Machine-learning estimates, not calculations

- bulk 2H-WS2, Sb diffusing interstitially, +1 charge state: ML-predicted r2SCAN migration barrier 1.08 eV